Properties predicted by machine learning for possibly hypothetical materials

Ca2IrSi2 in P4/mbm, tetragonal by ML-r2SCAN+rVV10 → minimum principal-axis bare plasma energy ħω_p,min 2.49 eV
GeNiAs2 in C2 by ML-r2SCAN meta-GGA → minimum principal-axis bare plasma energy ħω_p,min 2.62 eV
YRuGa5 in P4/mmm by ML-r2SCAN meta-GGA → minimum principal-axis bare plasma energy ħω_p,min 4.52 eV
Co3Ni2Ir2 in C2/m, monoclinic by ML-r2SCAN meta-GGA → minimum principal-axis bare plasma energy ħω_p,min 4.16 eV
Y3Zn4Ga2Au3 in Cmcm, orthorhombic by ML-r2SCAN meta-GGA → minimum principal-axis bare plasma energy ħω_p,min 2.79 eV
SrIrSn2 in Cmcm, orthorhombic by ML-r2SCAN meta-GGA → minimum principal-axis bare plasma energy ħω_p,min 3.30 eV
TiRh2Pt2 in C2/m, monoclinic by ML-r2SCAN meta-GGA → minimum principal-axis bare plasma energy ħω_p,min 3.54 eV
Mg6Rh2Pt in P-3m1, trigonal by ML-r2SCAN meta-GGA → minimum principal-axis bare plasma energy ħω_p,min 4.50 eV
Sr5Au4Zn in P4/mmm, tetragonal by ML-r2SCAN meta-GGA → minimum principal-axis bare plasma energy ħω_p,min 4.87 eV
SrLaMgZn2Cu in P4/mmm, tetragonal by ML-r2SCAN meta-GGA → minimum principal-axis bare plasma energy ħω_p,min 3.18 eV
NbCoCu in C2/m, monoclinic by ML-r2SCAN meta-GGA → minimum principal-axis bare plasma energy ħω_p,min 2.61 eV
Nd5PSe4 in I4/mmm, tetragonal by ML-r2SCAN+rVV10 → minimum principal-axis bare plasma energy ħω_p,min 3.98 eV
Mg7Si2Ge4Ir9 in C2/m, monoclinic by ML-r2SCAN meta-GGA → minimum principal-axis bare plasma energy ħω_p,min 2.22 eV
Sc4SeO3 in Cmmm, orthorhombic by ML-r2SCAN meta-GGA → minimum principal-axis bare plasma energy ħω_p,min 2.16 eV
InPtGe2 in Cmcm, orthorhombic by ML-r2SCAN meta-GGA → minimum principal-axis bare plasma energy ħω_p,min 3.89 eV
Ga9Ni15SnC18 in C2/m, monoclinic by ML-r2SCAN meta-GGA → minimum principal-axis bare plasma energy ħω_p,min 1.26 eV
Sc2AgGe2 in P4/mbm by ML-r2SCAN meta-GGA → minimum principal-axis bare plasma energy ħω_p,min 3.26 eV
Sr2CuAuAl4 in Amm2, orthorhombic by ML-r2SCAN meta-GGA → minimum principal-axis bare plasma energy ħω_p,min 3.75 eV
Ba2AlGe3 in Fmmm, orthorhombic by ML-r2SCAN meta-GGA → minimum principal-axis bare plasma energy ħω_p,min 2.05 eV
MgCu2Ga8 in C2/m, monoclinic by ML-r2SCAN meta-GGA → minimum principal-axis bare plasma energy ħω_p,min 5.47 eV
Sm2Cr2Si5S in I4mm, tetragonal by ML-r2SCAN meta-GGA → minimum principal-axis bare plasma energy ħω_p,min 1.30 eV
Ca2Pd3WGe4 in P-4m2, tetragonal by ML-r2SCAN meta-GGA → minimum principal-axis bare plasma energy ħω_p,min 1.47 eV
W3Ir2Pt in P4/mmm, tetragonal by ML-r2SCAN meta-GGA → minimum principal-axis bare plasma energy ħω_p,min 4.39 eV
La2InGa2 in C2/m, monoclinic by ML-r2SCAN meta-GGA → minimum principal-axis bare plasma energy ħω_p,min 1.76 eV
SrPdCu in P6/mmm, hexagonal by ML-r2SCAN meta-GGA → minimum principal-axis bare plasma energy ħω_p,min 3.89 eV
Sc4TaAlSi4 in P4mm by ML-r2SCAN meta-GGA → minimum principal-axis bare plasma energy ħω_p,min 2.10 eV
Pr9Ti4Ge3C3N4 in Pmma, orthorhombic by ML-r2SCAN meta-GGA → minimum principal-axis bare plasma energy ħω_p,min 1.27 eV
NbFe2Rh3 in P4/mmm, tetragonal by ML-r2SCAN meta-GGA → minimum principal-axis bare plasma energy ħω_p,min 3.30 eV
PdPtFe in C2/m, monoclinic by ML-r2SCAN meta-GGA → minimum principal-axis bare plasma energy ħω_p,min 5.01 eV
La4FePt in Imm2, orthorhombic by ML-r2SCAN meta-GGA → minimum principal-axis bare plasma energy ħω_p,min 1.74 eV
ErSc3NbGa2Sn in I4/mmm, tetragonal by ML-r2SCAN meta-GGA → minimum principal-axis bare plasma energy ħω_p,min 2.14 eV
CaTm3 in Pmm2, orthorhombic by ML-r2SCAN meta-GGA → minimum principal-axis bare plasma energy ħω_p,min 1.71 eV